- rhombohedral Pd12Ru6Sn(01-12) (space group R-3): ML-r²SCAN work function 4.80 eV
- a-Sn0.52Te0.32Ga0.16O1.92: ML-r2SCAN+rVV10 (remark: a learned potential made the glass) formation energy -1.61 eV/atom
- CsAgBeCl4 (space group P21/m): ML-HSE estimated band gap 5.16 eV
- In0.25Al0.4375Ga0.3125As/In0.1875Al0.8125As on InP(001): ML-HSE06 + SOC (remark: this method failed a lab check) electron barrier from the first layer into the second 0.26 eV
- NaSbO3–LaAlO3 heterointerface, (001) orientation, at the in-plane lattice constant of NaTa0.75Nb0.25O3: an ML model of a dielectric-dependent hybrid + SOC (remark: this method failed a lab check) electron barrier from the first layer into the second 2.72 eV
- ML h-BN contacted by Sb (0001): ML-r2SCAN+rVV10 with HSE06 band edges (remark: this method failed a lab check) electron barrier 3.09 eV
- InAs1−xPx (x = 0.875)–MgS1−xSex (x = 0.875) heterointerface, (001) orientation, at the in-plane lattice constant of InP: ML-HSE06 + SOC (remark: this method failed a lab check) hole barrier from the first layer into the second 1.46 eV
- Ba2CaBi2 (space group Cmc21), (100) surface, from the bulk band edges: ML-HSE ionization potential 3.88 eV
- Bi4Si3O12 (100)/K2PdCl4 (001) heterostructure: ML-r2SCAN+rVV10 with HSE06 band edges valence offset (film less substrate) -1.44 eV
- a-Se0.43Ge0.26In0.18Sb0.13: ML-r2SCAN+rVV10 (remark: a learned potential made the glass) formation energy -0.21 eV/atom
- Y5Si2O12 (space group P1), (210) surface, from the bulk band edges: ML-r²SCAN ionization potential 6.14 eV
- BaxPb1−xTiO3 (x = 0.5)–BaxPb1−xSnO3 (x = 0.5) heterointerface, (001) orientation, at the in-plane lattice constant of KNbO3: an ML model of a dielectric-dependent hybrid + SOC (remark: this method failed a lab check) hole barrier from the first layer into the second 0.71 eV